Surrogate-model predictions

## monoclinic HfO2, N replacing an O atom next to substitutional P on the O sublattice
ML-HSE06 results
binding energy of the complex formed via N_O(-1) + P_O(+3) → N_O–P_O(+2): 2.59 eV

## diamond cubic Si in Fd-3m, In on the Si site paired with interstitial Mn
estimated HSE06 results
neutral binding energy: 1.54 eV

## wurtzite GaN, nearest-neighbor pair of substitutional Y on the Ga sublattice and Ca replacing a Ga atom
ML-HSE06 results
binding energy (positive if they attract) (Ca_Ga(-1) + Y_Ga(0) → Ca_Ga–Y_Ga(-1)): -0.07 eV